Output of a DFT surrogate for possibly hypothetical materials (not first-principles results):

With ML-DFT (r2SCAN), we obtain for the W host with Cl solute at T = 850 K an intergranular segregation free energy of -2.77 eV.
With ML-r²SCAN+rVV10, we obtain for the (010) surface of CaMg2Se3 (Ama2) an E$_{vac}$ − E$_{VBM}$ of 5.66 eV.